{"formula": "hexagonal CrRe8Ni3B36Mo24", "sg": "P-62m", "xc": "ML-DFT (r2SCAN)", "shear modulus [GPa]": 195}
{"formula": "Bi12GeS20", "sg": "I23", "case": "(100) surface", "xc": "ML-DFT (r2SCAN)", "surface energy σ [J m-2]": 0.34}